Compound & Space group & Theory & λ at the reflectance dip [nm] \\
\hline
Ni$_{5}$Si$_{3}$ & I4cm & ML-r²SCAN & 494 \\
BaCeSc$_{4}$P$_{4}$Se$_{5}$ & C2/m & ML-r²SCAN & 542 \\
InSeS & P3m1 & ML-r2SCAN+rVV10 & 530 \\
HfGe$_{2}$In & P4/mmm & ML-r²SCAN & 504 \\